cubic O7Pb2Ta2 (Fd-3m) was studied in ML-r2SCAN+rVV10, where its B_0 equals 173 GPa.